Machine-learning estimates, not calculations

ML-HSE06 predicts that Cl substituting for Se next to the C_i defect in zinc-blende ZnSe has a binding energy (positive if they attract) (Cl_Se(+1) + C_i(0) → Cl_Se–C_i(+1)) of 0.44 eV. ML-estimated HSE06 predicts that the Ge-on-Ga substitution next to Mn substituting for Ga in wurtzite GaN has a complex binding energy for total charge +1 of 0.09 eV. surrogate HSE06 gives the I_N-K_i complex in wurtzite AlN a binding energy (positive if they attract) (I_N(+2) + K_i(+1) → I_N–K_i(+3)) of -0.88 eV. ML-HSE06 gives Fe on Hf's site next to Sc on Hf's site in monoclinic HfO2 a binding energy of the complex formed via Fe_Hf(+1) + Sc_Hf(0) → Fe_Hf–Sc_Hf(+1) of 0.32 eV. ML-predicted HSE06 gives substitutional Nb on the Zr site with Cl at a site normally held by O as its nearest neighbour in monoclinic ZrO2 (P21/c) a binding energy (positive if they attract) (between neutral defects) of 1.07 eV. ML-predicted HSE06 predicts that Ag on Si's site next to interstitial C in diamond cubic Si (Fd-3m) has a complex binding energy, Ag_Si(-1) + C_i(0) → Ag_Si–C_i(-1) of 1.6 eV. ML-estimated HSE06 gives a complex of magnesium substituting for boron and an extra, interstitial chromium atom in hexagonal BN a binding energy (positive if they attract) (Mg_B(-1) + Cr_i(0) → Mg_B–Cr_i(-1)) of 1.3 eV. ML-estimated HSE06 predicts that Zn on the Si sublattice directly beside the H_i defect in sinoite (Si2N2O) has a binding energy for all-neutral constituents of 5.1 eV.